Calculated results with some random noise added

At the approximate DFT-r2SCAN level, lithium diffusing interstitially in SiGe (F-43m, no. 216) (ordered zinc-blende, +1 charge state) shows a migration barrier (in all three dimensions) of 0.93 eV.
At the approximate DFT-r2SCAN level, palladium diffusing interstitially in scandium sesquioxide (Ia-3, no. 206) (bixbyite, neutral) shows a migration barrier (in all three dimensions) of 0.48 eV.
According to approximate DFT-HSE06, N migration by the vacancy mechanism in MgO (Fm-3m) (rock-salt, on O's site, paired with a vacancy of O, charge +1) has a migration barrier (in all three dimensions) of 2.79 eV.
At the approximate DFT-r2SCAN level, Ni migration by the vacancy mechanism in TaN (P-6m2) (WC-type, on Ta's site, paired with a vacancy of Ta) shows a migration barrier (within the (0 0 1) plane) of 2.46 eV.